Learned estimates of DFT results:

Q: What does ML-r2SCAN+rVV10 give for amorphous Si53Zr39P8 oxide (remark: a learned potential made the glass)?
A: The E_form is -3.2 eV/atom.

Task: estimate the ML-r2SCAN+rVV10 result for amorphous Si49Ge24Ta20Te7 oxide (remark: a learned potential made the glass).
Answer: E_form -2.6 eV/atom

Q: What does ML-r2SCAN+rVV10 give for amorphous Si73Mo23B4 oxide (remark: a learned potential made the glass)?
A: The E_form is -2.8 eV/atom.

Task: estimate the ML-r2SCAN+rVV10 result for amorphous Ge47S41Se12 (remark: a learned potential made the glass).
Answer: E_form -0.2 eV/atom

Q: What does ML-r2SCAN+rVV10 give for melt-quenched amorphous Se-Te-Sb (37 at.% Te and 23 at.% Sb, balance Se) (remark: a learned potential made the glass)?
A: The E_form is 0.0 eV/atom.

Task: estimate the ML-r2SCAN+rVV10 result for melt-quenched amorphous Si-Te-Sn (37 at.% Te and 19 at.% Sn, balance Si) (remark: a learned potential made the glass).
Answer: E_form 0.0 eV/atom

Task: estimate the ML-r2SCAN+rVV10 result for melt-quenched amorphous Zn-La-H (33 at.% La and 3 at.% H, balance Zn, 3.420 g/cc) (remark: a learned potential made the glass).
Answer: E_form 0.0 eV/atom

Q: What does ML-r2SCAN+rVV10 give for amorphous Ga44Se27S29 (remark: a learned potential made the glass)?
A: The E_form is -0.6 eV/atom.

Q: What does ML-r2SCAN+rVV10 give for melt-quenched amorphous S-Se-Si (29 at.% Se and 24 at.% Si, balance S) (remark: a learned potential made the glass)?
A: The E_form is -0.4 eV/atom.

Q: What does ML-r2SCAN+rVV10 give for melt-quenched amorphous lanthanum titanium yttrium oxide (La0.62Ti0.21Y0.17O1.605) (remark: a learned potential made the glass)?
A: The E_form is -3.7 eV/atom.

Q: What does ML-r2SCAN+rVV10 give for melt-quenched amorphous Te-Sb-Ge (25 at.% Sb and 13 at.% Ge, balance Te) (remark: a learned potential made the glass)?
A: The E_form is 0.0 eV/atom.

Q: What does ML-r2SCAN+rVV10 give for melt-quenched amorphous Si-Mg-Al-O (cation ratio Si:Mg:Al = 81:9:10) (remark: a learned potential made the glass)?
A: The E_form is -3.0 eV/atom.

Task: estimate the ML-r2SCAN+rVV10 result for melt-quenched amorphous Ga35.1In7.2O46.2N11.5 (remark: a learned potential made the glass).
Answer: E_form -1.7 eV/atom

Q: What does ML-r2SCAN+rVV10 give for a-W-Sn-Sb (39 at.% Sn and 16 at.% Sb, balance W) (remark: a learned potential made the glass)?
A: The E_form is 0.4 eV/atom.

Q: What does ML-r²SCAN give for amorphous Zr77Mg23 (remark: a learned potential made the glass)?
A: The E_form is 0.1 eV/atom.

Task: estimate the ML-r2SCAN+rVV10 result for melt-quenched amorphous (Sn0.62Si0.38)O2 (remark: a learned potential made the glass).
Answer: E_form -2.1 eV/atom